Output of a DFT surrogate for real and hypothetical materials (not simulated directly):

Q: What does ML-r2SCAN+rVV10 give for amorphous HfO2-In2O3-ZnO (24.2 mol% In2O3 and 18.6 mol% ZnO, balance HfO2) (remark: a learned potential made the glass)?
A: The modulus of elasticity is 121 GPa.

Task: estimate the ML-DFT-HSE06 result for Ba2SiSe4 (P21/c).
Answer: estimated bandgap 3.27 eV